Surrogate-model predictions

With surrogate r2SCAN+rVV10, we obtain for I41/amd YSi2(103) on Pm-3m SrTiO3(110) (remark: this method failed a lab check: work of separation) a work of separation of 1.09 J/m².

Calculations on PdCu₃(100) (Pm3̄m)/Tb(0001) (P6₃/mmc) with surrogate r2SCAN+rVV10 yield a work of separation of 3.57 J/m².